These calculated values have been blurred a little, so none is exact

baddeleyite (ZrO₂), germanium at the zirconium position complexed with germanium at the zirconium position; approximate HSE06; binding energy (positive if they attract) (Ge_Zr(-2) + Ge_Zr(-2) → Ge_Zr–Ge_Zr(-4)) -0.29 eV
rutile SnO₂, gallium at the tin position complexed with gallium at the tin position; approximate HSE06; binding energy (positive if they attract) (Ga_Sn(-1) + Ga_Sn(-1) → Ga_Sn–Ga_Sn(-2)) -0.81 eV
tetragonal GeO₂, nitrogen at the oxygen position complexed with nitrogen at the oxygen position; approximate HSE06; binding energy (positive if they attract) (N_O(0) + N_O(0) → N_O–N_O(0)) 0.04 eV
ZnGaInO₄ (space group P2/m, No. 10), nitrogen at the oxygen position complexed with a missing gallium atom, ordered alloy; approximate HSE06 (remark: the host may rearrange around N_O–v_Ga(+2); the host may rearrange around N_O(+2); the host may rearrange around v_Ga(0); v_Ga can rearrange into a lower defect); binding energy (positive if they attract) (N_O(+2) + v_Ga(0) → N_O–v_Ga(+2)) 6.19 eV
bixbyite In₂O₃, diffusion of indium-site zinc via indium vacancies, q=-4; approximate r2SCAN (remark: The guest and the vacancy have formal charges of one sign, so they may repel, and be kept together only by the definition); migration barrier (in all three dimensions) 1.87 eV
m-HfO₂, carbon at the oxygen position complexed with tantalum at the hafnium position; approximate HSE06; transition level above valence band (+3/+2) 3.06 eV
ZrSiO₄ (space group I4₁/amd, No. 141), phosphorus at the silicon position complexed with a missing zirconium atom; approximate HSE06 (remark: the host may rearrange around P_Si–v_Zr(+2); a lower state of P_Si–v_Zr(+2) may be missing; the host may rearrange around P_Si–v_Zr(+1); P_Si–v_Zr can rearrange into a lower defect); transition level below conduction band (+2/+1) 5.77 eV
rhombohedral YOF, interstitial helium (Heᵢ) diffusion, q=0; approximate r2SCAN; migration barrier (within the (0 0 1) plane) 2.08 eV
4H-SiC (space group P6₃mc, No. 186), aluminum at the silicon position complexed with scandium at the silicon position; approximate HSE06; binding energy (positive if they attract) (between neutral defects) 0.54 eV
Ge, tin at a substitutional site complexed with tin at a substitutional site; approximate HSE06; binding energy (positive if they attract) (between neutral defects) -0.15 eV
alpha-quartz SiO₂ (space group P3₂21, No. 154), phosphorus at the silicon position complexed with a missing oxygen atom; approximate HSE06 (remark: P_Si–v_O(+3) may not be converged); binding energy (positive if they attract) (Fermi level at the valence band's top) -2.02 eV
ordered Hf₀.₅Zr₀.₅O₂ (space group Pc, No. 7), carbon at the oxygen position complexed with yttrium at the zirconium position, ordered alloy; approximate HSE06; binding energy (positive if they attract) (C_O(+3) + Y_Zr(-1) → C_O–Y_Zr(+2)) 0.68 eV
theta-Al₂O₃, silicon at the aluminum position complexed with a missing oxygen atom; approximate HSE06 (remark: Si_Al–v_O(-4) can rearrange into a lower defect; some electrons of Si_Al–v_O(-4) may be the host's own; Si_Al–v_O(-4) may not be converged); transition level below conduction band (-1/-4) 0.73 eV
beta-Si3N4 (space group P63/m), Mg on Si's site next to Mg on Si's site; approximate HSE06 (remark: the host may rearrange around Mg_Si–Mg_Si(+1); a lower state of Mg_Si–Mg_Si(+1) may be missing; the host may rearrange around Mg_Si–Mg_Si(0)); transition level above valence band (+1/0) 0.26 eV
AlAs, interstitial boron (Bᵢ) diffusion, q=+1; approximate r2SCAN; migration barrier (in all three dimensions) 0.38 eV
beta-Ga2O3 (space group C2/m), Ge on Ga's site next to interstitial O; approximate HSE06; transition level below conduction band (+2/+1) 3.91 eV
TiO2 (space group P42/mnm), N migration by the vacancy mechanism, rutile, on O's site, paired with a vacancy of O, charge +1; approximate HSE06 (remark: The test that the top is a first-order saddle didn't settle); migration barrier (in all three dimensions) 1.55 eV
molybdenite (MoS₂) (space group P6₃/mmc, No. 194), phosphorus at the sulfur position complexed with a missing molybdenum atom; approximate HSE06 (remark: P_S–v_Mo(0) can rearrange into a lower defect; P_S–v_Mo can rearrange into a lower defect); binding energy (positive if they attract) (P_S(-1) + v_Mo(0) + h⁺ → P_S–v_Mo(0)) 1.49 eV
AlN, oxygen at the nitrogen position complexed with titanium at the aluminum position; approximate HSE06; transition level above valence band (+1/0) 3.8 eV
GaAs, indium at the gallium position complexed with silicon at the gallium position; approximate HSE06; binding energy (positive if they attract) (between neutral defects) 0.83 eV
Si, tin at a substitutional site complexed with a chlorine interstitial; approximate HSE06 (remark: at or just beyond a band edge in HSE06); transition level above valence band (0/-1) 1.1 eV
rhombohedral AlLaO₃, interstitial fluorine (Fᵢ) diffusion, q=+1; approximate HSE06 (remark: r2SCAN's barrier changed by +0.34 eV from the smaller supercell to the larger, so it may not be converged in the cell's size; At the highest saddle the closed shell isn't the lowest electronic state); migration barrier (within the (0 0 1) plane) 2.27 eV
bulk 2H-WSe₂, interstitial iron (Feᵢ) diffusion, q=0, unpaired electrons: 2; approximate r2SCAN; migration barrier (within the (0 0 1) plane) 0.7 eV
ZnO, interstitial beryllium (Beᵢ) diffusion, q=+2; approximate r2SCAN; migration barrier (within the (0 0 1) plane) 0.58 eV